# Values estimated by a neural network for real and hypothetical materials (not simulated directly)

Pt<sub>2</sub>Ru<sub>4</sub>CoFe<sub>2</sub> (P2/m, no. 10), (121)-oriented surface
functional: ML-r2SCAN
work function: 5.0 eV

Mo3Cu on amorphous SiO2
functional: ML-r2SCAN
remark: a learned potential made the glass; this method failed a lab check
effective workfunction Φ<sub>eff</sub>: 4.0 eV

SrSnO<sub>3</sub>(001) with a Cr(110) overlayer
functional: ML-r²SCAN+rVV10 with HSE06 band edges
n-SBH: -0.3 eV

rhombohedral BaTiF<sub>6</sub>(11-20) on top of orthorhombic CaNb<sub>2</sub>O<sub>4</sub>(100)
functional: ML-r²SCAN+rVV10
remark: this method failed a lab check
W<sub>sep</sub>: 1.0 J/m2